Estimates for ideal, clean interfaces

According to ML-r2SCAN+rVV10, a film of orthorhombic ZrPtGe(101) on orthorhombic Pd3Te2(021) has an interface separation energy of 2.8 J/m2. At the ML-r2SCAN+rVV10 level, Fm-3m Au(110) on I4/mmm PbF4(001) (remark: this method failed a lab check: work of separation) shows an interface separation energy of 0.9 J/m2. At the ML-r2SCAN+rVV10 level, a film of hexagonal BeO(10-10) on hexagonal LaSeF(10-12) shows an interface separation energy of 1.1 J/m2. At the ML-r2SCAN+rVV10 level, Os(0001) on PtSi(011) (MnP structure) (remark: this method has passed no lab check, and failed one on pairs that react) shows a work of interfacial separation per unit area of 3.7 J/m2. According to ML-r2SCAN+rVV10, a film of cubic FeNi3(110) on tetragonal Ba3SiO5(001) (remark: this method failed a lab check: work of separation) has an interface separation energy of 1.3 J/m2. At the ML-r2SCAN+rVV10 level, Fm-3m CoSi2(111) on Ibam Ti6Ge5(011) shows an interface separation energy of 3.4 J/m2. According to ML-r2SCAN+rVV10, a film of hexagonal V2AlC(0001) on hexagonal Na3As(0001) (remark: this method failed a lab check: work of separation) has an interface separation energy of 1 J/m2. According to ML-r2SCAN+rVV10, C2/c Ta6S(001) on Fm-3m TiN(100) has an interface separation energy of 2.4 J/m2. According to ML-r2SCAN+rVV10, P63/mmc Co(10-10) on Ibam SiSe2(110) (remark: this method failed a lab check: work of separation) has an interface separation energy of 0.8 J/m2. At the ML-r2SCAN+rVV10 level, α-cristobalite-type SiO2(111) with a Ba(110) overlayer (remark: this method failed a lab check: a work of adhesion's change between two substrates) shows a work of interfacial separation per unit area of 1.5 J/m2. At the ML-r2SCAN+rVV10 level, a film of orthorhombic RuB2(001) on AuCu3-type TmIn3(110) shows an interface separation energy of 3.3 J/m2. According to ML-r2SCAN+rVV10, a film of cubic LaCd(111) on orthorhombic K2PtS2(001) (remark: this method failed a lab check: work of separation) has an interface separation energy of 0.9 J/m2. According to ML-r2SCAN+rVV10, a film of tetragonal Y2BiO2(101) on hexagonal Ru(0001) has an interface separation energy of 1.9 J/m2. At the ML-r2SCAN+rVV10 level, a film of hexagonal VB2(10-12) on stannite Cu2CdSnTe4(001) (remark: this method failed a lab check: work of separation) shows an interface separation energy of 2.1 J/m2. At the ML-r2SCAN+rVV10 level, a film of trigonal Sc2C(01-11) on tetragonal ZrO2(001) (remark: this method failed a lab check: work of separation) shows an interface separation energy of 2.1 J/m2. According to ML-r2SCAN+rVV10, CaTiO3(100) with a Cu(111) overlayer (remark: this method failed a lab check: a work of adhesion's change between two substrates) has a work of interfacial separation per unit area of 0.9 J/m2.